Estimated by a model fitted to DFT

sapphire (Al2O3), interstitial O beside W substituting for Al; ML-estimated HSE06; binding energy at E_F = mid-gap 2.1 eV
HfZrO4 (Pc), complex of an Al atom occupying a Zr site and a V_O vacancy, an ordered alloy; ML-estimated HSE06; pair binding energy (Al_Zr(-1) + v_O(+1) → Al_Zr–v_O(0)) 0.7 eV
α-quartz SiO2, Li at an interstitial site directly beside a single Be interstitial; surrogate HSE06; pair binding energy for a Fermi level at the valence band's top -1.65 eV
4H-silicon carbide, vanadium dopant on a Si site complexed with the Na interstitial; ML-HSE; pairing energy (isolated defects minus complex) for neutral defects 2.1 eV
alpha-GaN, Zn-on-Ga substitution and one Sr atom in place of a host Ga atom on neighbouring sites; ML-estimated HSE06; binding energy of the +1 complex 0.78 eV
β-Ga2O3, C substituting for O immediately neighbouring La occupying one Ga site; ML-predicted HSE06; binding energy for E_F pinned at the conduction band's bottom -0.47 eV
zinc-blende GaP, H at an interstitial site as a nearest neighbour of one Cu atom in an interstitial position; ML-predicted HSE06; binding energy (Fermi level at mid-gap) 0.82 eV
rutile TiO2, beryllium replacing a titanium atom paired with a La_Ti substitution; surrogate HSE06; charge-conserving binding energy for Be_Ti(-2) + La_Ti(-1) → Be_Ti–La_Ti(-3) 0.29 eV
cubic BN, carbon atom occupying a boron site paired with phosphorus at a nitrogen site; estimated HSE06; binding energy associated with C_B(-1) + P_N(0) → C_B–P_N(-1) 1.59 eV
monoclinic ZrO2 (P21/c), 1NN complex of Ga at a site normally held by Zr with the Zr monovacancy; estimated HSE06; binding energy (positive if they attract) (Ga_Zr(0) + v_Zr(0) → Ga_Zr–v_Zr(0)) 1.01 eV
periclase (MgO), nearest-neighbor pair of Zn substituting for Mg and substitutional Ge on the Mg sublattice; ML-predicted HSE06; defect-pair binding energy for Ge_Mg(+2) + Zn_Mg(0) → Ge_Mg–Zn_Mg(+2) 0.24 eV
wurtzite AlN, selenium in place of one nitrogen atom paired with a Li_i interstitial; surrogate HSE06; binding energy evaluated at the conduction band's bottom 1.13 eV